A fitted model's guesses for materials that may not exist (not simulated directly):

Re<sub>12</sub>SnGe<sub>3</sub> (#202) by ML-r2SCAN meta-GGA → shear modulus 96 GPa